Output of a DFT surrogate for known or invented materials (not calculations)

| crystal | symmetry | system | functional | remark | result |
|---|---|---|---|---|---|
| NiB5O5F9 | P2/c, no. 13 | - | ML-HSE06 | - | predicted VBM–CBM gap 2.38 eV |
| V deposited on 4H-SiC (000-1) | - | - | ML-r²SCAN | - | interfacial energy per unit area (γ_int) 0.77 J m⁻² |
| 1L PtSe2/Ru (10-10) | - | - | ML-r2SCAN+rVV10 with HSE06 band edges | this method failed a lab check | n-type Schottky barrier 1.32 eV |
| Pr5Hf2O8(SeO3)3F | P-1, no. 2 | oxygen-site chlorine (Cl_{O}) | ML-HSE06 | further charges may be stable; 4f levels left out | (0/-1) CTL above the VBM 2.81 eV |
| Y4TiSi5O9F18 | C2, no. 5 | - | ML-r²SCAN | - | static εr 7.0 |
| silver aluminium sulfide | I-42d, no. 122 | at T = 300 K | ML-r²SCAN | - | lattice thermal conductivity κ_pure of isotopically pure material 1.09 W/(m K) |
| Dy2ZnTe4 | Pnma, no. 62 | native tellurium interstitial (Te_{i}), in the growth limit that most favours this defect | ML-r2SCAN with HSE06 band edges | further charges may be stable | defect formation energy E^f for a mid-gap Fermi level 1.35 eV |
| LuB2 deposited on InP (110) | - | - | ML-r2SCAN with HSE06 band edges | this method failed a lab check | n-type Schottky barrier 0.29 eV |